A fitted model's guesses.

When C₄H₄O₄N₂ (P3̄m1) is calculated with ML-r2SCAN+rVV10, the electron band mass is 3 m0.
When CaMoO₄(112) (scheelite type) covered by NiAl(110) is calculated with ML-r2SCAN+rVV10 with HSE06 band edges, the φ_Bn is 0.6 eV.
When Be1 F4 Zn1 (Pnc2) is calculated with ML-r²SCAN, the ε(0) is 5.8.
We ran ML-r²SCAN on Ru4CuGa5 (P4/mmm) and found that its rigidity modulus is 88 GPa.
We ran ML-r²SCAN on Ge1 Ir1 S4 (I4₁md) and found that its incompressibility is 110 GPa.
We ran ML-r²SCAN on Cu1 Ir1 Mg4 (C2/c) and found that its estimated band gap is 0.0 eV.
When phase Egg (AlSiO₃(OH)) is calculated with ML-HSE06, on the structure from r2SCAN, the ε_∞ is 2.9.
When Ir1 Mo6 Rh5 Sc2 (P2₁/m) is calculated with ML-r²SCAN, the incompressibility is 239 GPa.
When InGaBr2Cl2F2 (Fddd) is calculated with ML-r2SCAN+rVV10, the effective mass of a hole (m*_h) is 2.2 m0.
When Ag1 As24 Ga6 Mn12 Th3 (P4̄m2) is calculated with ML-r²SCAN, the estimated band gap is 0.0 eV.
We ran ML-HSE on Ge2 K3 O7 Sc1 (P6₃/mmc) and found that its estimated band gap is 4.9 eV.
When the ordered MgTe₀.₂₅Se₀.₇₅(010) surface (Pmn2₁) is calculated with ML-r2SCAN+rVV10, the surface formation energy is 0.5 J/m^2.